Surrogate-model predictions

ML-estimated HSE06 gives Li substituting for Hf paired with Sc on the Hf sublattice at nearest-neighbour distance in monoclinic HfO2 [P21/c] (remark: shallow levels aren't counted) a transition level below conduction band (+1/0) of 5.11 eV.

ML-HSE06 gives the Cu_i-Li_i complex in 4H-SiC an equilibrium binding energy at mid-gap of 0 eV.